- Co2MnO6F [Pmn21]: ML-r²SCAN, quasi-harmonic to first order mean linear thermal expansion at 300 K by r2SCAN 7.2 10⁻⁶/K
- AgInV2Nb4 [R3m]: ML-DFT (r2SCAN) mean linear thermal expansion at 300 K 8.7 ppm/K
- Mg2ZnSi3N6 [Cm]: ML-r²SCAN, quasi-harmonic to first order mean linear thermal expansion at 300 K by r2SCAN 3.9 10⁻⁶/K
- LaCrGe3 [I4mm]: ML-DFT (r2SCAN) mean linear thermal expansion at 300 K 14.8 ppm/K
- IrDy2Sb4 [P-4m2]: ML-r²SCAN+rVV10, quasi-harmonic to first order mean linear thermal expansion at 300 K by r2SCAN 11.2 10⁻⁶/K
- Li2SbSe3 [P-1]: ML-DFT (r2SCAN) mean linear thermal expansion at 300 K 27.5 ppm/K
- ordered Al0.25In0.25Ga0.5AgTe2 [P1]: ML-r²SCAN+rVV10, quasi-harmonic to first order mean linear thermal expansion at 300 K by r2SCAN 6.7 10⁻⁶/K
- MgAs3O6 [Cmmm]: ML-r²SCAN, quasi-harmonic to first order mean linear thermal expansion at 300 K by r2SCAN 14.8 10⁻⁶/K
- Ni3Ga2SmCa2BC3 [P3m1]: ML-r²SCAN, quasi-harmonic to first order mean linear thermal expansion at 300 K by r2SCAN 9.5 10⁻⁶/K
- V5O9 [P-1]: ML-r²SCAN, quasi-harmonic to first order mean linear thermal expansion at 300 K by r2SCAN 6.8 10⁻⁶/K
- Ga2Ti [Cmcm]: ML-DFT (r2SCAN) mean linear thermal expansion at 300 K 12.5 ppm/K
- ZnSiSb2 [P2]: ML-DFT (r2SCAN) mean linear thermal expansion at 300 K 7.2 ppm/K
- Zr7AuO16 [P1]: ML-r²SCAN, quasi-harmonic to first order mean linear thermal expansion at 300 K by r2SCAN 7.2 10⁻⁶/K
- W6Co6C [Fd-3m]: ML-DFT (r2SCAN) mean linear thermal expansion at 300 K 6.9 ppm/K
- Li10K3Fr2P5 [I4/m]: ML-r²SCAN+rVV10, quasi-harmonic to first order mean linear thermal expansion at 300 K by r2SCAN 28.8 10⁻⁶/K
- Mn2MgO3 [P-3m1]: ML-r²SCAN, quasi-harmonic to first order mean linear thermal expansion at 300 K by r2SCAN 11.7 10⁻⁶/K
- Lu12Al15Ga5O48 [P-1]: ML-DFT (r2SCAN) mean linear thermal expansion at 300 K 6.6 ppm/K
- MgCdZn2Se4 [I-42m]: ML-r²SCAN+rVV10 mean linear thermal expansion at 300 K 6.0 ppm/K
- MgBaB4O8 [I-4]: ML-r²SCAN, quasi-harmonic to first order mean linear thermal expansion at 300 K by r2SCAN 6.3 10⁻⁶/K
- ZnPt2 [Pnma]: ML-r²SCAN, quasi-harmonic to first order mean linear thermal expansion at 300 K by r2SCAN 11.4 10⁻⁶/K
- Al2ZnZr [P4/mmm]: ML-r²SCAN, quasi-harmonic to first order mean linear thermal expansion at 300 K by r2SCAN 10.9 10⁻⁶/K
- Sn2Ti4N3 [P-3m1]: ML-r²SCAN, quasi-harmonic to first order mean linear thermal expansion at 300 K by r2SCAN 10.7 10⁻⁶/K
- AgRb2Sb [Cmcm]: ML-r²SCAN+rVV10, quasi-harmonic to first order mean linear thermal expansion at 300 K by r2SCAN 25.2 10⁻⁶/K
- Al2Zr5B3 [C2/m]: ML-DFT (r2SCAN) mean linear thermal expansion at 300 K 7.3 ppm/K